formula & symmetry & method & bulk modulus [GPa] \\
\hline
CuBa$_{3}$Mo$_{6}$O$_{19}$ & R3, No. 146 & ML-r2SCAN & 95 \\
Li$_{4}$Sr$_{3}$P$_{4}$ & Immm, No. 71 & ML-r2SCAN & 47.6 \\
CuPt$_{4}$Se$_{8}$ & F$\bar{4}$3m, No. 216 & ML-r2SCAN & 68 \\
Ba$_{3}$NiC$_{4}$ & C2/m, No. 12 & ML-r2SCAN & 47.6 \\
Ba$_{2}$Er$_{3}$Ag$_{3}$Sb$_{10}$ & Amm2, No. 38 & ML-r2SCAN & 55 \\
Y$_{2}$MgO$_{4}$ & P$\bar{3}$m1, No. 164 & ML-r2SCAN+U & 133 \\
Mg$_{6}$Cu$_{6}$Zn & P6/mmm, No. 191 & ML-r2SCAN & 78 \\
Rb$_{2}$Lu$_{6}$Se$_{9}$ & P$\bar{3}$1m, No. 162 & ML-r2SCAN & 39.7 \\
BeAl$_{4}$As$_{4}$S & Imm2, No. 44 & ML-r2SCAN & 77 \\
La2ScTiO4 & P4/mmm & ML-r2SCAN & 141 \\
BeBr$_{2}$ (beryllium dibromide) & I$\bar{4}$3m, No. 217 & ML-r2SCAN+rVV10 & 13.7 \\
Sr$_{3}$ThHf$_{2}$N$_{6}$ & C2/m, No. 12 & ML-r2SCAN & 149 \\
BaSrNiPdAu$_{3}$ & P$\bar{3}$m1, No. 164 & ML-r2SCAN & 64 \\
Zr$_{2}$SiO$_{6}$ & P$\bar{3}$1m, No. 162 & ML-r2SCAN & 253 \\
MnTlAs & P4/nmm, No. 129 & ML-r2SCAN & 25.8 \\
LiCoAs & P4/nmm & ML-r2SCAN & 61 \\
NaS$_{10}$Sc$_{8}$Tl & R32, #155 & ML-r2SCAN & 77 \\
BaIr$_{2}$Mn$_{2}$Cu & P4/mmm, No. 123 & ML-r2SCAN & 91 \\
Pd$_{4}$Ni$_{3}$Zn & I4/mmm, No. 139 & ML-r2SCAN & 179 \\
Au2SbAsSe2 & P21 & ML-r2SCAN+rVV10 & 29.4 \\
Y$_{24}$Al$_{7}$RuO$_{48}$ & Cm, No. 8 & ML-r2SCAN & 148 \\
Y$_{5}$Ge$_{2}$Sb$_{2}$ & Cmce, No. 64 & ML-r2SCAN & 68 \\
NaCu$_{4}$AgP$_{2}$S$_{8}$ & P2$_{1}$/m, No. 11 & ML-r2SCAN & 59 \\
Y$_{3}$Cu$_{2}$Ga$_{9}$ & Immm, No. 71 & ML-r2SCAN & 89 \\